| compound | method | remark | ε_s |
|---|---|---|---|
| amorphous Hf53Si28La10Ta9 oxide | ML-DFT (r2SCAN) | a learned potential made the glass | 14.0 |
| Ge21As44Se35 glass | ML-DFT (r2SCAN) | a learned potential made the glass | 12.8 |
| 61.1SnO2·25.7In2O3·13.2Al2O3 glass | ML-DFT (r2SCAN) | a learned potential made the glass | 14.3 |
| Si–Al–O–N glass (23.1 at.% Si, 16.7 at.% Al, 37.9 at.% O and 22.3 at.% N) | ML-DFT (r2SCAN) | a learned potential made the glass | 7.42 |
| amorphous Si22H46B16N16 at 2.124 g/cm³ | ML-DFT (r2SCAN) | a learned potential made the glass | 7.9 |
| 91.9TeO2·8.1Al2O3 glass | ML-DFT (r2SCAN) | a learned potential made the glass | 18.8 |
| amorphous Ti58Ta42 oxide | ML-DFT (r2SCAN) | a learned potential made the glass | 24.8 |
| 74.2ZrO2·18.3HfO2·7.5Lu2O3 glass | ML-DFT (r2SCAN) | a learned potential made the glass | 21.9 |
| amorphous Ge20Te49S31 | ML-DFT (r2SCAN) | a learned potential made the glass | 16.4 |
| Y0.93Sc0.07O1.245N0.17 glass | ML-DFT (r2SCAN) | a learned potential made the glass | 19.4 |
| amorphous Si48Al46B6 oxide | ML-DFT (r2SCAN) | a learned potential made the glass | 5.39 |
| amorphous Si82Al14Ta4 oxynitride with 47% N | ML-DFT (r2SCAN) | a learned potential made the glass | 7.02 |
| 54.3GeO2·15.6In2O3·20.8SiO2·9.2ZnO glass | ML-DFT (r2SCAN) | a learned potential made the glass | 9.1 |
| Ag5Sb40Te18Se37 glass | ML-DFT (r2SCAN) | a learned potential made the glass | 35.5 |
| 59.1TiO2·13.6B2O3·18.2BaO·9.1SiO2 glass | ML-DFT (r2SCAN) | a learned potential made the glass | 15.3 |
| 52Ta2O5·37.4SiO2·10.6Nb2O5 glass | ML-DFT (r2SCAN) | a learned potential made the glass | 14.1 |
| 78.7SiO2·12.4Al2O3·9CaO glass | ML-DFT (r2SCAN) | a learned potential made the glass | 5.10 |
| 39.1La2O3·17.2Ga2O3·23.4WO3·20.3HfO2 glass | ML-DFT (r2SCAN) | a learned potential made the glass | 19.7 |
| 73BaO·17TiO2·10ZrO2 glass | ML-DFT (r2SCAN) | a learned potential made the glass | 16.9 |
| Zr0.68La0.32O0.736N0.736 glass | ML-DFT (r2SCAN) | a learned potential made the glass | 28.3 |
| 82ZnO·18HfO2 glass | ML-DFT (r2SCAN) | a learned potential made the glass | 14.4 |
| Al0.93Zr0.07O0.614N0.614 glass | ML-DFT (r2SCAN) | a learned potential made the glass | 10.6 |
| 39.6ZnO·35.2HfO2·9.9Ga2O3·15.4SiO2 glass | ML-DFT (r2SCAN) | a learned potential made the glass | 13.2 |
| Al32Si8O8H52 glass (density 1.895 g/cm³) | ML-DFT (r2SCAN) | a learned potential made the glass | 7.8 |
| Zr0.5Si0.35Hf0.15O1.085N0.61 glass | ML-DFT (r2SCAN) | a learned potential made the glass | 18.4 |
| amorphous In56Al44 oxide | ML-DFT (r2SCAN) | a learned potential made the glass | 12.8 |
| 42In2O3·38K2O·14B2O3·6Li2O glass | ML-DFT (r2SCAN) | a learned potential made the glass | 10.7 |
| In37Sn12Te23Se28 glass | ML-DFT (r2SCAN) | a learned potential made the glass | 26.7 |
| 74.8In2O3·12.1Al2O3·13.1ZrO2 glass | ML-DFT (r2SCAN) | a learned potential made the glass | 16.0 |
| 55ZrO2·34WO3·11TiO2 glass | ML-DFT (r2SCAN) | a learned potential made the glass | 17.4 |
| Sr5Sb63Se32 glass | ML-DFT (r2SCAN) | a learned potential made the glass | 39.0 |
| 45.9Al2O3·34.2La2O3·19.8HfO2 glass | ML-DFT (r2SCAN) | a learned potential made the glass | 16.2 |